Estimates for ideal, clean interfaces

Within ML-predicted r²SCAN+rVV10, AlGaAs2(100) [zincblende (110)] with a trigonal Si3N4(10-10) overlayer is found to have a W_sep of 2.18 J m⁻².

Nb(110) on an Al-terminated aluminium diboride-type AlB2(0001) substrate was studied in ML-predicted r²SCAN+rVV10 (remark: this method has passed no lab check, and failed one on pairs that react), where its W_sep equals 4.14 J m⁻².